According to ML-r2SCAN with HSE06 band edges, Hf5Sn3 deposited on ZnS(110) (remark: this method failed a lab check) has a Schottky barrier height for holes of 2.25 eV.
At the ML-r2SCAN with HSE06 band edges level, NbB2 deposited on Si(100), with interfacial P (remark: this method failed a lab check) shows a Schottky barrier height for holes of 0.76 eV.
At the ML-r2SCAN with HSE06 band edges level, VNi2Ga deposited on c-BN(110) (remark: this method failed a lab check) shows a Schottky barrier height for holes of 2.96 eV.
According to ML-r2SCAN with HSE06 band edges, MoB deposited on Si(100), with interfacial Ti (remark: this method failed a lab check) has a Schottky barrier height for holes of 0.57 eV.
According to ML-r2SCAN with HSE06 band edges, Dy deposited on SiGe(100) (remark: this method failed a lab check; 4f levels left out) has a Schottky barrier height for holes of 0.79 eV.
According to ML-r2SCAN with HSE06 band edges, IrO2 deposited on Si(110) (remark: this method failed a lab check) has a Schottky barrier height for holes of 0.62 eV.
According to ML-r2SCAN with HSE06 band edges, V3Pd deposited on BAs(110) (remark: this method failed a lab check) has a Schottky barrier height for holes of 0.43 eV.
At the ML-r2SCAN with HSE06 band edges level, YAu deposited on AlGaSb2(001) (remark: this method failed a lab check) shows a Schottky barrier height for holes of 0.66 eV.
At the ML-r2SCAN with HSE06 band edges level, ScAl3 deposited on InAs(100) (remark: this method failed a lab check) shows a Schottky barrier height for holes of 0.81 eV.
According to ML-r2SCAN with HSE06 band edges, Ta3B4 deposited on InP(100) (remark: this method failed a lab check) has a Schottky barrier height for holes of 0.97 eV.
According to ML-r2SCAN with HSE06 band edges, VNi2Ga on AlGaN2(10-10) (remark: this method failed a lab check) has a Schottky barrier height for holes of 2.49 eV.
According to ML-r2SCAN with HSE06 band edges, YIr deposited on Si(111) (remark: this method failed a lab check) has a Schottky barrier height for holes of 0.75 eV.